Machine-learning estimates.

| crystal | space group | functional | electron mass (along c) [m_e] |
|---|---|---|---|
| LiY8Cu3P4O8 | P6_3mc | ML-r2SCAN meta-GGA | 4.1 |
| RbAg2TaS4 | Ama2 | ML-r2SCAN+rVV10 | 1.80 |
| RbH2SCl | Pmma | ML-r2SCAN+rVV10 | 0.49 |
| Sn2CaMnO4 | I-42m | ML-r2SCAN+U | 0.53 |
| Cs2GeH5F | I4mm | ML-r2SCAN meta-GGA | 0.71 |
| KSF3 | P2/m | ML-r2SCAN+U | 3.1 |
| Fr5K6Ga2CuSb6 | I-4 | ML-r2SCAN+rVV10 | 0.33 |
| Li2PbSnCl6 | R3 | ML-r2SCAN+rVV10 | 1.41 |
| Li4YAc3S8 | R-3m | ML-r2SCAN+rVV10 | 0.67 |
| TlAg2BiBr6 | R3 | ML-r2SCAN+rVV10 | 1.80 |
| Na4S2Cl5 | Immm | ML-r2SCAN+rVV10 | 9.2 |
| SnICl | Pnma | ML-r2SCAN+rVV10 | 1.37 |
| CsGe | Pnna | ML-r2SCAN meta-GGA | 0.65 |
| Bi2CaTiO6 | Cm | ML-r2SCAN meta-GGA | 0.58 |
| Cu2Ti3O8 | C2/m | ML-r2SCAN meta-GGA | 3.5 |
| YKSe2 | P6_3/mmc | ML-r2SCAN+rVV10 | 0.79 |
| CaYInBr6 | P-31c | ML-r2SCAN+rVV10 | 1.62 |
| Ag2GeSe2S | P4_2/nmc | ML-r2SCAN meta-GGA | 0.150 |
| Sm3AlS6 | Cmc2_1 | ML-r2SCAN meta-GGA | 1.20 |
| SrLi3Hf2F13 | C2/c | ML-r2SCAN meta-GGA | 8.4 |
| K2USn2S6 | C2/m | ML-r2SCAN+rVV10 | 28.3 |
| ordered Na0.5Cs0.5F3 | R-3 | ML-r2SCAN meta-GGA | 12.1 |
| CdZrO3 | Cmcm | ML-r2SCAN meta-GGA | 0.36 |
| Nb3SeTe4Cl3 | P3m1 | ML-r2SCAN+rVV10 | 3.0 |
| Rb3Tl(SeO4)2 | P-3m1 | ML-r2SCAN meta-GGA | 0.85 |
| (PH4)2V3O8 | P4bm | ML-r2SCAN+U+rVV10 | 15.6 |
| Mg2GeTe4 | I-42m | ML-r2SCAN+rVV10 | 0.54 |
| Ag6TaVTe8 | P-4m2 | ML-r2SCAN+rVV10 | 3.1 |
| RbYSiS4 | P21 | ML-r2SCAN meta-GGA | 3.2 |
| SrLi2HfF8 | P-1 | ML-r2SCAN meta-GGA | 5.8 |
| AgPF6 | R-3 | ML-r2SCAN meta-GGA | 0.62 |
| Cs6Ba3MgU6Se23 | P-1 | ML-r2SCAN+rVV10 | 8.5 |